Compound; Symmetry; Theory; Remark; Estimated Eg [eV]
monoclinic CoMnP₄O₁₂; C2/c; ML-DFT-HSE06; -; 4.76
trigonal Ba₃SrLi₈Pb₄O₁₆; P3; ML-DFT-HSE06; -; 2.92
triclinic La₁₇Sn₆VO₃₆; P1; ML-DFT-HSE06; -; 2.59
Cd2ZnTe2Se; Cmc21; ML-G0W0 with spin-orbit coupling; -; 1.80
cubic Sr₁₃Si₃H₂O₂₀; Fm3̄m; ML-evGW0; -; 6.26
Mg4ZnCuO8; I41/amd; ML-DFT-HSE06; -; 0.84
rhombohedral Na₇GaCr₁₀O₂₀; R3m; ML-DFT-HSE06; -; 3.84
rhombohedral La₂SnTe; R3̄m; ML-DFT-HSE06; -; 0.00
Li3NiFeSc3O8; C2; ML-DFT-HSE06; -; 3.27
Rb2NaCeF6; I4/m; ML-DFT-HSE06; -; 4.13
orthorhombic Ba₂BiHgSe₅; Cmc2₁; ML-DFT-HSE06; -; 0.00
cubic BaLaVMoO₆; F4̄3m; ML-DFT-HSE06; -; 0.94
InGe2BiN2; I-4m2; ML-GW (G₀W₀@r2SCAN); -; 0.19
monoclinic Ba₄Sb₂O₉; P2₁/c; ML-DFT-HSE06; -; 4.29
tetragonal Ca₃Y₁₀Ge₂Se₉S₂; I4̄m2; ML-DFT-HSE06; -; 0.00
monoclinic zirconium triselenide; P2₁/m; ML-evGW0; -; 1.32
rhombohedral Te₃Pd₂AuSe₈; R3m; ML-DFT-HSE06; -; 0.00
rhombohedral BiSiTe₃; R3; ML-DFT-HSE06; -; 1.31
monoclinic Ba₄MoAs₂O₁₂; C2; ML-DFT-HSE06; -; 4.32
orthorhombic Rb₂PtO₂Cl₄; Pnnm; ML-DFT-HSE06; -; 3.09
Pd3Tm2S6; C2/m; ML-DFT-HSE06; 4f levels left out; 1.38
orthorhombic SrYCuSe₃; Cmcm; ML-DD-RSH-CAM with spin-orbit coupling; -; 2.31
trigonal RbKPaCl₆; P3̄1c; ML-DFT-HSE06; -; 3.43
monoclinic SiAs₂Se₅; P2₁/c; ML-HSEsol; -; 2.21
orthorhombic AcTaO₄; Pnma; ML-DFT-HSE06; -; 4.87
tetragonal Zr₂Ti₂MnTe₈; I4mm; ML-DFT-HSE06; -; 0.00
rhombohedral In₂BiSbS₃; R3m; ML-DFT-HSE06; -; 0.53
monoclinic SiTeS; P2₁/c; ML-DD-r2SCANH with spin-orbit coupling; -; 3.13
triclinic CaAl₂SiS₆; P1; an ML model of an optimally tuned hybrid with spin-orbit coupling; -; 5.05
tetragonal Pd₁₄AgSb; P4/mmm; ML-DFT-HSE06; -; 0.00
hexagonal VSe₅; P6₃/m; ML-DD-r2SCANH with spin-orbit coupling; -; 1.17
triclinic CuAu₃C; P1̄; ML-DFT-HSE06; -; 0.00